Machine-learning estimates (not first-principles results).

We ran ML-DFT (r2SCAN) on Sn6GeS4 (Cmcm) and found that its bulk modulus K is 32.3 GPa.
We ran ML-hybrid DFT (HSE06) on K4(Se2)(SeH)2 (C2/m) and found that its estimated band gap E_g is 2.26 eV.
When a La2ScFe3Au2O12(10-4) slab (P-1) is calculated with ML-DFT (r2SCAN), the E_vac − E_VBM is 5.50 eV.
When rhombohedral Al2O3(01-12) on a monoclinic HfS3(001) substrate is calculated with ML-r²SCAN+rVV10 with HSE06 band edges, the barrier height for holes going from Al2O3 to HfS3 is -1.18 eV.
When a CsRbSn2P2(010) slab (Pmc2_1) is calculated with ML-r²SCAN+rVV10, the E_surf is 0.36 J/m^2.
We ran ML-r²SCAN+rVV10 on Pt at infinite dilution in Sb (R-3m) and found that its heat of solution with respect to the pure elemental solute is 0.11 eV.
We ran ML-DFT (r2SCAN) on Nb2Te3O11 (P2_12_12) and found that its average electron effective mass is 2.61 m_e.
When As in Al at 650 K is calculated with ML-DFT (r2SCAN), the grain-boundary segregation free energy ΔG_seg is -0.48 eV.
We ran ML-r²SCAN+rVV10 on Ba7Mg13InSn7Bi12 (Pmmn) and found that its estimated band gap E_g is 0.00 eV.
When Ca2Ni5Sn (I4mm) is calculated with ML-DFT (r2SCAN), the formation energy per atom is -0.16 eV atom⁻¹.
When Mg incorporated on the H sublattice (MgH) in H2O (I4_1/amd) (in the growth limit that most favours this defect) is calculated with ML-r²SCAN with HSE06 band edges (remark: further charges may be stable), the defect formation energy E^f for a mid-gap Fermi level is 1.91 eV.
When KGdHfO4 (Pbcm) is calculated with ML-hybrid DFT (HSE06), the estimated band gap E_g is 5.42 eV.